Properties predicted by machine learning for known or invented materials (not simulated directly)

Au8 Ni2 Pt1 (space group C2/m) by ML-DFT (r2SCAN) -> spin polarization at the Fermi level -28 %
Ti3V2Sb2 (space group I4/mmm) by ML-DFT (r2SCAN) -> spin polarization at the Fermi level 1 %